Estimated by a model fitted to DFT

We ran estimated r²SCAN+rVV10 on the hexagonal WB₂(0001)/NaCl-type HoS(100) interface and found that its ideal work of separation is 2.56 J/m^2.

We ran estimated r²SCAN+rVV10 on the hexagonal LaZn₅(11-21)/rhombohedral AlF₃(01-12) interface (remark: this method failed a lab check: work of separation) and found that its ideal work of separation is 0.77 J/m^2.

When P-6m2 MoP(10-10) on Fm-3m GeTe(100) is calculated with estimated r²SCAN+rVV10 (remark: this method failed a lab check: work of separation), the ideal work of separation is 1.09 J/m^2.

When the rhombohedral Pt₃Te₄(0001)/rock-salt MgO(100) interface is calculated with estimated r²SCAN+rVV10 (remark: this method failed a lab check: work of separation), the ideal work of separation is 0.4 J/m^2.

When the C40 NbGe₂(0001)/rhombohedral MgTiO₃(01-12) interface is calculated with estimated r²SCAN+rVV10 (remark: this method failed a lab check: work of separation), the ideal work of separation is 1.29 J/m^2.

When the monoclinic Gd₃BiO₃(20-1)/orthorhombic GeF₂(100) interface is calculated with estimated r²SCAN+rVV10, the ideal work of separation is 1.48 J/m^2.

When the α-CdP₂(100)/orthorhombic BaAu₂P₄(001) interface is calculated with estimated r²SCAN+rVV10, the ideal work of separation is 0.97 J/m^2.

We ran estimated r²SCAN+rVV10 on P4/mmm CoPt(001) on Cmcm TaB(010) and found that its ideal work of separation is 5.53 J/m^2.

We ran estimated r²SCAN+rVV10 on the orthorhombic Nb₂B₃(010)/SnSe(111) [Cmcm] interface (remark: this method failed a lab check: work of separation) and found that its ideal work of separation is 2.68 J/m^2.

We ran estimated r²SCAN+rVV10 on the cubic Mo₃Ge(100)/tetragonal MnF₂(100) interface (remark: this method failed a lab check: work of separation) and found that its ideal work of separation is 1.35 J/m^2.

When the tetragonal Pd₄S(110)/cubic GaAs(100) interface is calculated with estimated r²SCAN+rVV10 (remark: this method failed a lab check: work of separation), the ideal work of separation is 2.33 J/m^2.

When the cubic LaTe(100)/hexagonal MgTe(10-10) interface is calculated with estimated r²SCAN+rVV10 (remark: this method failed a lab check: work of separation), the ideal work of separation is 0.5 J/m^2.

When the pyrite-type PdSb₂(111)/hexagonal TiB₂(0001) interface is calculated with estimated r²SCAN+rVV10, the ideal work of separation is 3.72 J/m^2.

When the Sc(0001)/Hf-terminated SrHfO₃(010) interface is calculated with estimated r²SCAN+rVV10 (remark: this method failed a lab check: a work of adhesion's change between two substrates), the ideal work of separation is 1.81 J/m^2.

We ran estimated r²SCAN+rVV10 on the orthorhombic PtSi(100)/TaN(11-20) [P-62m] interface and found that its ideal work of separation is 1.98 J/m^2.

When the palmierite-type Sr₃V₂O₈(01-12)/monoclinic HfZrO₄(001) [ferroelectric hafnia (100)] interface is calculated with estimated r²SCAN+rVV10, the ideal work of separation is 1.14 J/m^2.